A fitted model's guesses for materials that may not exist:

ZrNCl monolayer on a 1T-TaS₂ electrode
functional: ML-r2SCAN+rVV10 with HSE06 band edges
remark: this method failed a lab check
electron barrier height: 0.66 eV

MoTe₂ monolayer on an Au(100) electrode
functional: ML-r2SCAN+rVV10 with HSE06 band edges
remark: this method failed a lab check
electron barrier height: 0.65 eV

Bi₂Te₃ monolayer on an Ir(100) electrode
functional: ML-r2SCAN+rVV10 with HSE06 band edges
remark: this method failed a lab check
electron barrier height: -0.50 eV

SnS₂ monolayer on a NbN(100) electrode
functional: ML-r2SCAN+rVV10 with HSE06 band edges
remark: this method failed a lab check
electron barrier height: 0.23 eV